Surrogate-model predictions

formula; method; remark; interfacial work of separation [J/m2]
Cmcm CaAg(010) on I41/amd Sn(110); ML-predicted r²SCAN+rVV10; -; 1.63
tetragonal SrGa4(112)/cubic SrTl(100) junction; ML-predicted r²SCAN+rVV10; -; 1.3
Os(0001) on Ta-ended TaN(0001) (ε-TaN structure); ML-predicted r²SCAN+rVV10; this method has passed no lab check, and failed one on pairs that react; 6.62
cubic BaSe(100)/trigonal La2O3(0001) junction; ML-predicted r²SCAN+rVV10; -; 0.64
Pcca BiGaO3(001) on P63mc AlN(10-10); ML-predicted r²SCAN+rVV10; -; 1.86
trigonal SiO2(01-11)/cubic Ag2O(100) junction; ML-predicted r²SCAN+rVV10; -; 1.53
cubic Li3NbO4(100)/tetragonal BiOF(001) junction; ML-predicted r²SCAN+rVV10; -; 0.58
I41md NbP(001) on Pnma ZrPtGe(001); ML-predicted r²SCAN+rVV10; -; 4.1
orthorhombic Cu3Al(001)/hexagonal Re(10-11) junction; ML-predicted r²SCAN+rVV10; -; 4.3
tetragonal YSi2(001)/orthorhombic Ca2Si(001) junction; ML-predicted r²SCAN+rVV10; this method failed a lab check: work of separation; 1.47
cubic Ir(100)/monoclinic Pd7Se2(100) junction; ML-predicted r²SCAN+rVV10; -; 3.81
P42/mnm TaO2(110) on Fm-3m LaMg3(111); ML-predicted r²SCAN+rVV10; -; 2.08
monoclinic LaTaO4(100)/cubic Mg2Si(110) junction; ML-predicted r²SCAN+rVV10; -; 1.01
cubic RuSi(110)/cubic MnO(100) junction; ML-predicted r²SCAN+rVV10; -; 1.57
tetragonal RuO2(100)/cubic CoSi(100) junction; ML-predicted r²SCAN+rVV10; -; 2.49
cubic Bi2Ir2O7(100)/tetragonal SrMoO4(112) junction; ML-predicted r²SCAN+rVV10; this method failed a lab check: work of separation; 0.79
orthorhombic V6Si5(011)/cubic AcH2(111) junction; ML-predicted r²SCAN+rVV10; -; 1.76
cubic Al(110)/rhombohedral RbLaS2(10-11) junction; ML-predicted r²SCAN+rVV10; this method failed a lab check: work of separation; 0.49
P6/mmm BaAg5(0001) on Fm-3m Rb2Te(111); ML-predicted r²SCAN+rVV10; this method failed a lab check: work of separation; 0.54
orthorhombic Pt2Ge3(001)/tetragonal InGaP2(100) [zincblende (110)] junction; ML-predicted r²SCAN+rVV10; this method failed a lab check: work of separation; 1.37
Fm-3m Co(111) on Fddd Sc2Se3(001); ML-predicted r²SCAN+rVV10; this method failed a lab check: work of separation; 1.44
P-3m1 PtSe2(0001) on Pm-3m Ba3SnO(111); ML-predicted r²SCAN+rVV10; -; 1.44
cubic Ni(100)/monoclinic AlNbO4(001) junction; ML-predicted r²SCAN+rVV10; this method failed a lab check: work of separation; 1.05
P63/mmc Ti2InN(0001) on Cmmm BiTi8O7(010); ML-predicted r²SCAN+rVV10; -; 3.38